According to ML-r²SCAN, Ta2NbGa2 (I4/mmm) has a formation enthalpy of -0.31 eV atom⁻¹.